# Learned estimates of DFT results for possibly hypothetical materials

formula, symmetry, method, incompressibility [GPa]
La2Bi4O9, "C2/m, monoclinic", ML-r²SCAN, 61